Wherever a method is named below, the value is a machine-learned estimate of what it would give, not a calculation or measurement. Some random noise has been added.

In surrogate HSE06, the sequential binding energy (energy with which the preformed neutral cluster holds one further neutral interstitial) associated with the vacancy-centred BeV cluster in diamond-cubic Ge (Fd-3m) after capturing an interstitial S atom is 4.5 eV.
The entry for Pt3In (relaxed from COD 9009698) on silicon(110) with interstitial Sc at the interface (remark: an idealized interface) records the surrogate r2SCAN segregation energy (minimum dopant energy over interface sites minus its energy within the semiconductor) as -2.3 eV.
Turning to nickel(001) on vanadium carbide (001) with a sheet density of 1.3e15 C atoms per cm² where the two meet (remark: this method has passed no lab check, and failed one on pairs that react), the surrogate r2SCAN+rVV10 work of separation after relaxation amounts to 2.2 J/m^2.
For indium(101) bonded to 4H-type silicon carbide (11-20) with 5.6 atoms/nm² of H in between (remark: this method failed its lab check), surrogate r2SCAN+rVV10 gives the work of adhesion (energy per area to part the interface into relaxed surfaces, leaving the impurity where the energy is lower) as 1.2 J/m^2.
Q: What is the surrogate r2SCAN+rVV10 relaxed separation energy per unit area for an interface holding C at an areal density of 9.9 nm^-2 between niobium(110) and SrO-terminated strontium titanate (001) (remark: this method failed a lab check: a work of adhesion's change between two substrates)? A: about 1.35 J/m^2.
The value we adopt for the surrogate HSE06 association energy (positive means attraction) for neutral pair from neutral constituents of the Mn-Ag pair (Mn<sub>i</sub>–Ag<sub>i</sub>) in ZnTe is about 0.7 eV.
Checked the surrogate HSE06 binding energy (positive if they attract) (between neutral defects) for the ($\mathrm{v_{Si}}$–$\mathrm{Na_{i}}$) defect complex in zinc-blende Si$_{0.5}$Ge$_{0.5}$ (ordered alloy structure) and got 1.59 eV.
At the surrogate HSE06 level, the complex binding energy for neutral pair from neutral constituents (energy released on pairing) for As_{Sn}–Hf_{i} in α-stannous oxide (P4/nmm, tetragonal) is 2.4 eV.
Property: binding energy (positive = bound) for neutral pair from neutral constituents; system: the F-P pair (FGe–PSi) in zinc-blende Si$_{0.5}$Ge$_{0.5}$ (F-43m, an ordered alloy); surrogate HSE06 value: 1.72 eV.
At the surrogate r2SCAN level, the minimum segregation energy (interface minus semiconductor interior, at the most favourable site) for the amorphous lanthanum oxide/silicon(001) interface with one C atom in an interstitial position (remark: an idealized interface; a learned potential made the glass) is -1.21 eV.
Modelling interstitial Mo complexed with B-site Co in cubic boron monoarsenide with surrogate HSE06, one finds that the binding energy of the complex (neutral pair from neutral constituents, energy released on pairing) is about 1.66 eV.
